Surrogate-model predictions

4H-SiC, complex of S at a C site and substitutional Te on the C sublattice by ML-estimated HSE06 => binding energy (positive if they attract) (S_C(+2) + Te_C(+2) → S_C–Te_C(+4)) -1.71 eV
bixbyite In2O3, Y on In's site next to Zn on In's site by surrogate HSE06 => binding energy (positive if they attract) (between neutral defects) 0.16 eV
diamond-cubic Ge (Fd-3m), Be on Ge's site next to Sb on Ge's site by ML-estimated HSE06 => binding energy when E_F lies at the conduction band's bottom 0.76 eV
diamond (C), extra, interstitial Li atom beside Si substituting for C by ML-estimated HSE06 => pair binding energy at total charge 0 0.49 eV
rutile SnO2 (P42/mnm), complex of substitutional Ca on the Sn sublattice and Y at a Sn site by ML-estimated HSE06 => defect-pair binding energy for Ca_Sn(0) + Y_Sn(-1) → Ca_Sn–Y_Sn(-1) 0.79 eV
HfZrO4 (Pc), Sc_Hf-Y_Zr complex, an ordered alloy by surrogate HSE06 => complex binding energy for total charge 0 0.87 eV
orthorhombic Si2N2O, Nb on the Si sublattice paired with the Zr_Si substitutional defect at nearest-neighbour distance by ML-estimated HSE06 => binding energy of the complex formed via Nb_Si(+1) + Zr_Si(0) → Nb_Si–Zr_Si(+1) 0.28 eV
InGaZnO4 (P2/m), one Sr atom in place of a host Ga atom next to an empty O lattice site, an ordered alloy by ML-estimated HSE06 => binding energy (positive if they attract) (Sr_Ga(-1) + v_O(+2) → Sr_Ga–v_O(+1)) 1.36 eV
beta-Si3N4, single Li interstitial and one Mg atom in place of a host Si atom side by side by ML-HSE06 => pair binding energy at total charge -1 1.65 eV
zinc-blende GaAs, Si on As's site next to interstitial C by ML-estimated HSE06 => binding energy of the pair in charge state +1 1.5 eV
wurtzite AlN, complex of As substituting for N and S replacing a N atom by ML-HSE06 => binding energy (positive if they attract) (between neutral defects) 0.08 eV
bulk 2H-WSe2, Ag_W substitution paired with a Cl_Se substitution by surrogate HSE06 => equilibrium binding energy at the conduction band's bottom 1.64 eV